Predictions of a model fitted to DFT (not simulated directly)

We ran ML-hybrid DFT (HSE06) on Mn replacing Te (Mn_Te) in Ca2CdTe3 in P-3m1 (remark: further charges may be stable) and found that its trap level E_t − E_v (0/+1) is 0.90 eV.
We ran ML-r2SCAN+rVV10 on Dy6O12W in R-3 and found that its hole effective mass m_p* is 3.7 m₀.
We ran ML-DFT (r2SCAN) on the interface between Mo3Pd and a-ZrO2 (remark: a learned potential made the glass; this method failed a lab check) and found that its Φ_m,eff is 4.15 eV.
When the (110) surface of Co2FeAl in Fm-3m is calculated with ML-RPBE, the nitrogen adsorption energy calculated with the RPBE functional is -0.56 eV.
When amorphous Ge–As–Te–Se (12 at.% Ge, 34 at.% As, 32 at.% Te and 22 at.% Se) is calculated with ML-hybrid DFT (HSE06) (remark: a learned potential made the glass), the predicted energy gap excluding band tails is 1.64 eV.
When bilayer La2GeI2 (group 166) is calculated with ML-r2SCAN+rVV10 (remark: this method failed a lab check), the work of separation is 0.197 J m⁻².
We ran ML-r2SCAN with HSE06 band edges on F on S's site in Cu2ZnSnS4 in I-4 (remark: further charges may be stable) and found that its trap level E_t − E_v (-1/0) is 0.93 eV.
We ran ML-r2SCAN+rVV10 on cubic KCl(100) on top of rhombohedral PdCoO2(01-12) (remark: this method failed a lab check) and found that its work of separation is 0.48 J m⁻².
We ran an ML model of a dielectric-dependent hybrid + SOC on the β-Al0.5In0.5GaO3/β-In0.25Ga1.75O3 interface, (010) orientation, at the in-plane lattice constant of β-Al0.75Ga1.25O3 (remark: this method failed a lab check) and found that its conduction band step from the first layer to the second layer is -0.09 eV.
When MoSe2 monolayer/Nb2CS2 is calculated with ML-r2SCAN+rVV10 with HSE06 band edges (remark: this method failed a lab check), the electron barrier height is 1.64 eV.
When GeS monolayer/Re(0001) is calculated with ML-r2SCAN+rVV10 with HSE06 band edges (remark: this method failed a lab check), the electron barrier height is 0.96 eV.
When Ga2SnSr6 in Immm is calculated with ML-DFT (r2SCAN), the plasma frequency is 1.67 eV.
When AsCeS3 in Pna21 is calculated with ML-r2SCANh (remark: without LO-TO splitting), the highest phonon wavenumber at q = 0 (without LO–TO splitting) is 371 cm⁻¹.
We ran ML-r2SCAN+rVV10 on the (111) surface of AlNi4Y in F-43m and found that its E_surf is 2.03 J m⁻².
We ran ML-DFT (r2SCAN) on the (331) surface of P4O6 (phosphorus(III) oxide) in Fd-3m and found that its E_surf is 0.03 J m⁻².
We ran ML-HSE06 + SOC on In0.25Al0.5625Ga0.1875As/In0.5625Al0.375Ga0.0625As0.75P0.25 on GaSb(001) (remark: this method failed a lab check) and found that its valence band step from the second layer to the first layer is 0.07 eV.
When CsNd2CuSe4 in Cmcm is calculated with ML-r2SCAN+rVV10 (remark: 4f levels left out), the predicted band gap is 0.99 eV.
We ran ML-DFT (r2SCAN) on Al6Co3Pd2Pt4V in I-4m2 and found that its bulk modulus is 184 GPa.
We ran ML-DFT (r2SCAN) on Ba2Ca2Ni4Sr in Pm and found that its bulk modulus is 24.1 GPa.
We ran ML-r2SCAN+rVV10 on the (001) surface of C2CoTi3 in Amm2 and found that its E_surf is 2.37 J m⁻².
We ran ML-r2SCAN+rVV10 on AlCoNd3S7 in P63 and found that its κ_L (avg., isotopically pure, 300 K, r2SCAN-BTE) is 1.45 W/(m K).
We ran ML-r2SCAN and r2SCAN+rVV10 on GaPb2S5Sc in Cmc21 and found that its electronic contribution to the dielectric constant is 7.93.
We ran ML-r2SCAN+rVV10 with HSE06 band edges on a rhombohedral RbLaS2(10-14)/cubic MgTe2(100) stack and found that its valence band step from the substrate to the film is -0.72 eV.
We ran ML-DFT (r2SCAN) on Y dissolved in Pt at 850 K and found that its free energy of grain boundary segregation is -0.67 eV.